Surrogate-model predictions

* hexagonal Ru (0001) grown on orthorhombic Ag2BaSnS4 (010): surrogate r²SCAN+rVV10 (remark: this method failed a lab check: work of separation) work of interfacial separation 2.18 J m-2
* orthorhombic TiGe2 (111) grown on orthorhombic ZrTe5 (010): surrogate r²SCAN+rVV10 work of interfacial separation 0.39 J m-2
* orthorhombic NbB (001) grown on hexagonal V2AlC (0001): surrogate r²SCAN+rVV10 work of interfacial separation 4.66 J m-2
* P63/mmc Li3P(10-10) on Fm-3m PbS(111): surrogate r²SCAN+rVV10 work of interfacial separation 0.9 J m-2